Li₂URuS₄ (R3̄) | ML-r²SCAN+rVV10 | mh 3.10 m_e
C₁₃H₂₂B₂N₂Mg (Cmc2₁) | ML-r²SCAN+rVV10 | mh 7.3 m_e
AgSc5Se8 (F-43m) | ML-r²SCAN+rVV10 | mh 1.25 m_e
TlAlF₆ (R3̄m) | ML-r²SCAN+U | mh 3.7 m_e
CdHPO4 (P21/c) | ML-r²SCAN+rVV10 | mh 4.2 m_e
strontium metaphosphate (P2₁) | ML-r²SCAN | mh 9.4 m_e
zinc selenite (R3̄) | ML-r²SCAN | mh 2.97 m_e
Hg₂CdS₃ (Cc) | ML-r²SCAN+rVV10 | mh 0.85 m_e
rubidium tin trichloride (P2₁) | ML-r²SCAN+rVV10 | mh 1.05 m_e
Ge₃F₄ (R3̄m) | ML-r²SCAN | mh 1.43 m_e
Zr₇H₇Pb₃Se₉Cl₉ (P1̄) | ML-r²SCAN+rVV10 | mh 1.42 m_e
La₂Cu₂MgO₆ (I4/mmm) | ML-r²SCAN+U | mh 0.67 m_e
KCa₂(GaO₃)Br₂ (R32) | ML-r²SCAN | mh 5.0 m_e
NaBaH2F (Pnma) | ML-r²SCAN | mh 1.73 m_e
AgGaTeS (Cc) | ML-r²SCAN+rVV10 | mh 0.56 m_e
strontium hexafluoroaurate (P4̄m2) | ML-r²SCAN+rVV10 | mh 5.0 m_e
Ga₂O₅ (P1̄) | ML-r²SCAN+U+rVV10 | mh 5.3 m_e
C₇H₄N₃OAg (Pmm2) | ML-r²SCAN+rVV10 | mh 2.65 m_e
CdMnTeO₆ (P3̄1c) | ML-r²SCAN+U | mh 4.3 m_e
BaYAgSe3 (R3m) | ML-r²SCAN+rVV10 | mh 0.64 m_e
V₂Pb₂BrNO₆ (P4/nmm) | ML-r²SCAN+rVV10, averaged at 300 K | average effective mass of holes 1.50 m_e
Rb₂SrCaF₆ (R3m) | ML-r²SCAN | mh 9.4 m_e
Rb2CeI4Br2 (C2/m) | ML-r²SCAN+rVV10 | mh 1.50 m_e
Na₃ThBi₃TeP₂S₁₄ (C2/m) | ML-r²SCAN | mh 2.92 m_e
Rb₃ReTe₅ (Cmcm) | ML-r²SCAN | mh 1.02 m_e
Ba₅Ca₂Al₄As₈ (Cc) | ML-r²SCAN+rVV10 | mh 1.76 m_e
Ni2HfSiO6 (R3) | ML-r²SCAN+U | mh 6.5 m_e
silver niobate (P2₁/m) | ML-r²SCAN | mh 3.4 m_e
Mg₃Be₄₀Fe₂P₃₀ (Pmc2₁) | ML-r²SCAN+rVV10 | mh 1.76 m_e
CaInSbTe (R3m) | ML-HSE06 with spin-orbit coupling where it matters, averaged at 300 K, over all directions | average effective mass of holes with the HSE06 hybrid functional 0.275 m_e
AgGa₁₆Sn₇O₃₂ (Cm) | ML-r²SCAN | mh 7.4 m_e
K₂YP₂S₇ (P2₁/c) | ML-r²SCAN+rVV10 | mh 2.62 m_e